Surrogate-model predictions

## 4H-SiC (space group P63mc), In on C's site next to Sc on Si's site
ML-HSE06 results
binding energy (positive if they attract) (In_C(0) + Sc_Si(-1) → In_C–Sc_Si(-1)): 0.46 eV

## alpha-Al2O3 (space group R-3c), interstitial H next to interstitial K
estimated HSE06 results
binding energy (positive if they attract) (H_i(-1) + K_i(+1) → H_i–K_i(0)): 0.97 eV

## InP, substitutional Ta on the In site neighboring substitutional Al on the In site
estimated HSE06 results
remark: shallow levels aren't counted
transition level below conduction band (+2/+1): 0.38 eV

## cubic In2O3, substitutional Ca on the In site neighboring substitutional C on the In site
ML-predicted HSE06 results
remark: shallow levels aren't counted
transition level above valence band (+1/0): 0.97 eV